Approximate values from a learned model for real and hypothetical materials

Calculations on La2Ga14O21 (space group R3m) with ML-r2SCAN yield an electronic permittivity by r2SCAN of 4.17.

Calculations on a neutral Cr vacancy in CrNb3S6 (space group P6322) (Cr-rich) with ML-r2SCAN yield a defect formation energy of 1.93 eV.

Calculations on the (101) LiY<sub>2</sub> surface (space group #140) with ML-r2SCAN yield a work function of 3.05 eV.

With ML-HSEsol, we obtain for CaS<sub>4</sub>Sn<sub>3</sub> (space group #2) a predicted band gap of 1.08 eV.

With ML-r2SCAN, we obtain for AgZn2AlS4 (space group I-42m) a hole mass of 1.29 m_e.

Calculations on S<sub>21</sub>Sr<sub>5</sub>Y<sub>8</sub>Zn<sub>4</sub> (space group #87) with ML-r2SCAN+rVV10 yield an energy of formation of -2.13 eV/atom.

Calculations on the Ta(100) (Im-3m)/RbI(100) (Fm-3m) interface with ML-r2SCAN+rVV10 with HSE06 band edges (remark: this method failed a lab check) yield an electron barrier of 0.66 eV.

With ML-r2SCAN, we obtain for Al<sub>2</sub>BGaO<sub>6</sub> (space group #62) (temperature: 300 K) an isotopically pure lattice thermal conductivity of 13.6 W/(m K).